# Output of a DFT surrogate (not calculations)

the SrZr₀.₅Sn₀.₅O₃/Ba₀.₅Ca₀.₅Zr₀.₂₅Hf₀.₇₅O₃ interface, strained to LaLuO₃ (001) was studied in an ML model of a dielectric-dependent hybrid with spin–orbit coupling (remark: this method failed a lab check), where its conduction-band offset (Ba₀.₅Ca₀.₅Zr₀.₂₅Hf₀.₇₅O₃ minus SrZr₀.₅Sn₀.₅O₃) equals -0.46 eV.

β-Al1.5Ga0.5O3/β-Al0.75In0.5Ga0.75O3 on β-Ga2O3(−201) was studied in an ML model of a dielectric-dependent hybrid with spin–orbit coupling (remark: this method failed a lab check), where its conduction-band offset (β-Al₀.₇₅In₀.₅Ga₀.₇₅O₃ minus β-Al₁.₅Ga₀.₅O₃) equals -1.02 eV.

Within an ML model of a dielectric-dependent hybrid with spin–orbit coupling, the β-(In₀.₁₂₅Ga₀.₈₇₅)₂O₃/β-(Al₀.₃₇₅Ga₀.₆₂₅)₂O₃ interface, strained to β-AlIn₀.₂₅Ga₀.₇₅O₃ (001) (remark: this method failed a lab check) is found to have a conduction-band offset (β-Al₀.₇₅Ga₁.₂₅O₃ minus β-In₀.₂₅Ga₁.₇₅O₃) of 0.84 eV.

Within an ML model of a dielectric-dependent hybrid with spin–orbit coupling, the SrSnO₃/Ba₀.₅Pb₀.₅SnO₃ interface, strained to SrTiO₃ (001) (remark: this method failed a lab check) is found to have a conduction-band offset (Ba₀.₅Pb₀.₅SnO₃ minus SrSnO₃) of -0.67 eV.

Ca0.5Pb0.5Hf0.25Sn0.75O3/Ba0.5Pb0.5TiO3 on NdScO3(001) was studied in an ML model of a dielectric-dependent hybrid with spin–orbit coupling (remark: this method failed a lab check), where its conduction-band offset (Ba₀.₅Pb₀.₅TiO₃ minus Ca₀.₅Pb₀.₅Hf₀.₂₅Sn₀.₇₅O₃) equals -1.54 eV.

the β-(Al₀.₃₇₅Ga₀.₆₂₅)₂O₃/β-(In₀.₁₂₅Ga₀.₈₇₅)₂O₃ interface, strained to β-Al₀.₂₅Ga₁.₇₅O₃ (001) was studied in an ML model of a dielectric-dependent hybrid with spin–orbit coupling (remark: this method failed a lab check), where its conduction-band offset (β-In₀.₂₅Ga₁.₇₅O₃ minus β-Al₀.₇₅Ga₁.₂₅O₃) equals -0.83 eV.

Within an ML model of a dielectric-dependent hybrid with spin–orbit coupling, the KTa₀.₇₅Nb₀.₂₅O₃/Sr₀.₅Pb₀.₅HfO₃ interface, strained to SrZr₀.₂₅Ti₀.₇₅O₃ (001) (remark: this method failed a lab check) is found to have a conduction-band offset (Sr₀.₅Pb₀.₅HfO₃ minus KTa₀.₇₅Nb₀.₂₅O₃) of 1.47 eV.

Within an ML model of a dielectric-dependent hybrid with spin–orbit coupling, the β-(In₀.₁₂₅Ga₀.₈₇₅)₂O₃/β-Al₀.₂₅In₀.₂₅Ga₁.₅O₃ interface, strained to β-Al₁.₅Ga₀.₅O₃ (001) (remark: this method failed a lab check) is found to have a conduction-band offset (β-Al₀.₂₅In₀.₂₅Ga₁.₅O₃ minus β-In₀.₂₅Ga₁.₇₅O₃) of 0.20 eV.

Within an ML model of a dielectric-dependent hybrid with spin–orbit coupling, the KNbO₃/NaTa₀.₂₅Sb₀.₇₅O₃ interface, strained to PrScO₃ (001) (remark: this method failed a lab check) is found to have a conduction-band offset (NaTa₀.₂₅Sb₀.₇₅O₃ minus KNbO₃) of 0.13 eV.

Within an ML model of a dielectric-dependent hybrid with spin–orbit coupling, the β-(Al₀.₃₇₅Ga₀.₆₂₅)₂O₃/β-(In₀.₁₂₅Ga₀.₈₇₅)₂O₃ interface, strained to β-Al₁.₂₅Ga₀.₇₅O₃ (010) (remark: this method failed a lab check) is found to have a conduction-band offset (β-In₀.₂₅Ga₁.₇₅O₃ minus β-Al₀.₇₅Ga₁.₂₅O₃) of -1.14 eV.

Within an ML model of a dielectric-dependent hybrid with spin–orbit coupling, the LaAl₀.₇₅Sc₀.₂₅O₃/SrSnO₃ interface, strained to SrTiO₃ (001) (remark: this method failed a lab check) is found to have a conduction-band offset (SrSnO₃ minus LaAl₀.₇₅Sc₀.₂₅O₃) of -2.12 eV.

Within an ML model of a dielectric-dependent hybrid with spin–orbit coupling, the BaTiO₃/PbHf₀.₅Sn₀.₅O₃ interface, strained to BiInO₃ (001) (remark: this method failed a lab check) is found to have a conduction-band offset (PbHf₀.₅Sn₀.₅O₃ minus BaTiO₃) of 0.76 eV.

Within an ML model of a dielectric-dependent hybrid with spin–orbit coupling, the β-Al₀.₅In₀.₂₅Ga₁.₂₅O₃/β-Al₀.₇₅In₀.₂₅GaO₃ interface, strained to β-Al₀.₅Ga₁.₅O₃ (010) (remark: this method failed a lab check) is found to have a conduction-band offset (β-Al₀.₇₅In₀.₂₅GaO₃ minus β-Al₀.₅In₀.₂₅Ga₁.₂₅O₃) of 0.30 eV.

the KNbO₃/KTa₀.₇₅Nb₀.₂₅O₃ interface, strained to KTaO₃ (001) was studied in an ML model of a dielectric-dependent hybrid with spin–orbit coupling (remark: this method failed a lab check), where its conduction-band offset (KTa₀.₇₅Nb₀.₂₅O₃ minus KNbO₃) equals 0.42 eV.

NaNbO3/PbTiO3 on SrTiO3(001) was studied in an ML model of a dielectric-dependent hybrid with spin–orbit coupling (remark: this method failed a lab check), where its conduction-band offset (PbTiO₃ minus NaNbO₃) equals 0.19 eV.

Within an ML model of a dielectric-dependent hybrid with spin–orbit coupling, KNbO3/CaZrO3 on La0.5Bi0.5AlO3(001) (remark: this method failed a lab check) is found to have a conduction-band offset (CaZrO₃ minus KNbO₃) of 2.96 eV.

Within an ML model of a dielectric-dependent hybrid with spin–orbit coupling, the β-(Al₀.₁₂₅Ga₀.₈₇₅)₂O₃/β-Al₁.₂₅In₀.₂₅Ga₀.₅O₃ interface, strained to β-Al₀.₇₅In₀.₅Ga₀.₇₅O₃ (001) (remark: this method failed a lab check) is found to have a conduction-band offset (β-Al₁.₂₅In₀.₂₅Ga₀.₅O₃ minus β-Al₀.₂₅Ga₁.₇₅O₃) of 0.47 eV.

the β-(Al₀.₃₇₅Ga₀.₆₂₅)₂O₃/β-Al₁.₂₅In₀.₅Ga₀.₂₅O₃ interface, strained to β-Al₀.₅In₀.₂₅Ga₁.₂₅O₃ (001) was studied in an ML model of a dielectric-dependent hybrid with spin–orbit coupling (remark: this method failed a lab check), where its conduction-band offset (β-Al₁.₂₅In₀.₅Ga₀.₂₅O₃ minus β-Al₀.₇₅Ga₁.₂₅O₃) equals -0.13 eV.

Within an ML model of a dielectric-dependent hybrid with spin–orbit coupling, K0.5Ag0.5NbO3/SrSnO3 on KTa0.25Nb0.75O3(001) (remark: this method failed a lab check) is found to have a conduction-band offset (SrSnO₃ minus K₀.₅Ag₀.₅NbO₃) of 0.83 eV.

the LaAl₀.₂₅Lu₀.₇₅O₃/KTa₀.₅Nb₀.₅O₃ interface, strained to NaNbO₃ (001) was studied in an ML model of a dielectric-dependent hybrid with spin–orbit coupling (remark: this method failed a lab check), where its conduction-band offset (KTa₀.₅Nb₀.₅O₃ minus LaAl₀.₂₅Lu₀.₇₅O₃) equals -3.62 eV.

Within an ML model of a dielectric-dependent hybrid with spin–orbit coupling, La0.5Bi0.5Al0.75Sc0.25O3/NaTa0.75Nb0.25O3 on SrHf0.25Ti0.75O3(001) (remark: this method failed a lab check) is found to have a conduction-band offset (NaTa₀.₇₅Nb₀.₂₅O₃ minus La₀.₅Bi₀.₅Al₀.₇₅Sc₀.₂₅O₃) of -0.57 eV.

Within an ML model of a dielectric-dependent hybrid with spin–orbit coupling, the β-(Al₀.₂₅Ga₀.₇₅)₂O₃/β-Al₂O₃ interface, strained to β-Ga₂O₃ (001) (remark: this method failed a lab check) is found to have a conduction-band offset (β-Al₂O₃ minus β-Al₀.₅Ga₁.₅O₃) of 1.43 eV.

Within an ML model of a dielectric-dependent hybrid with spin–orbit coupling, BiLuO3/Ba0.5Ca0.5HfO3 on Ba0.5Sr0.5HfO3(001) (remark: this method failed a lab check) is found to have a conduction-band offset (Ba₀.₅Ca₀.₅HfO₃ minus BiLuO₃) of 1.18 eV.

Within an ML model of a dielectric-dependent hybrid with spin–orbit coupling, PbHf0.5Ti0.5O3/Ba0.5Sr0.5HfO3 on BaTiO3(001) (remark: this method failed a lab check) is found to have a conduction-band offset (Ba₀.₅Sr₀.₅HfO₃ minus PbHf₀.₅Ti₀.₅O₃) of 1.50 eV.